ML-DFT-PBEsol predicts that Sc3Co2B4Te3 (space group Pm) has a predicted bandgap energy of 0.00 eV. ML-DFT-PBEsol predicts that Al3Fe12SiW8 (space group Amm2) has a predicted bandgap energy of 0.00 eV. ML-DFT-r2SCAN predicts that La$_6$PN$_4$ (space group Cmcm, #63) has a predicted bandgap energy of 0.00 eV. ML-DFT-r2SCAN gives Rb4Ge3B6O17 (space group Cc) a predicted bandgap energy of 4.81 eV.